Q: What does ML-r²SCAN give for HoPdAl (Fdd2)?
A: The reflectance (633 nm) is 59 %.

Q: What does ML-r2SCAN+U give for CaLaTiO4 (Aem2)?
A: The minimum lattice thermal conductivity is 1.4 W/(m K).

Q: What does ML-r2SCAN+rVV10 give for Ba$_{2}$PtHfS$_{5}$ (Cmc2$_{1}$) (at 300 K)?
A: The lattice thermal diffusivity is 1.2 mm²/s.

Q: What does ML-r²SCAN give for Mg3CuNi3C2 (P-62m)?
A: The volume is 12 Å³ per atom.

Task: estimate the ML-r²SCAN result for B(ZrN$_{2}$)F (P2$_{1}$/m).
Answer: vibrational free energy (50 K) 95 meV/atom

Task: estimate the ML-r2SCAN and r2SCAN+rVV10 result for Cu$_{3}$TaTe$_{2}$Se$_{2}$ (Cmm2).
Answer: birefringence 0.11

Q: What does ML-HSE06 + SOC give for the junction between InGaSb (In fraction 0.3125) and In$_{0.25}$Al$_{0.75}$As$_{0.75}$Sb$_{0.25}$ (substrate: InAs(001))?
A: The predicted second layer's gap is 1.3 eV.

Task: estimate the ML-r²SCAN result for Cu8Ru (P63/m).
Answer: lowest plasmon 11 eV